A fitted model's guesses (not calculations)

When BAs (001) contacted by Ta<sub>2</sub>Ni is calculated with ML-r2SCAN with HSE06 band edges (remark: this method failed a lab check), the n-type barrier height is 1.21 eV. When GaN (0001) contacted by YB<sub>2</sub> is calculated with ML-r2SCAN with HSE06 band edges (remark: this method failed a lab check), the n-type barrier height is 0.79 eV. When In<sub>2</sub>AsP (001) contacted by ErZn<sub>12</sub> is calculated with ML-r2SCAN with HSE06 band edges (remark: this method failed a lab check; 4f levels left out), the n-type barrier height is -0.14 eV. When SiGe (110) contacted by YRh is calculated with ML-r2SCAN with HSE06 band edges (remark: this method failed a lab check), the n-type barrier height is 0.58 eV.